This document contains no calculations or measurements, only machine-learned estimates of what each named method would give. Some random noise has been added.

The ML-estimated HSE06 prediction for the binding energy Eb (energy released on pairing) for neutral pair from neutral constituents of interstitial Mo next to interstitial Na in cubic Y2O3 (Ia-3) is 0.5 eV.
With exchange and correlation described by ML-estimated HSE06, the defect binding energy (pair and separate parts all uncharged, positive means bound) for a defect pair in ML WS₂ with the W vacancy next to nitrogen substituting for S is about 0.4 eV.
This section concerns a Cu-on-Ge substitution complexed with a Ru-on-Ge substitution (Cu_Ge–Ru_Ge) in α-quartz GeO2 (#152), whose pair binding energy (neutral pair from neutral constituents, energy cost of separating the pair) in ML-estimated HSE06 is 2.4 eV.
System: the scandium–vacancy complex (Sc_Si–V_Si) in 4H-SiC (#186); functional: ML-estimated HSE06; binding energy (positive if they attract) (between neutral defects): 2.3 eV.
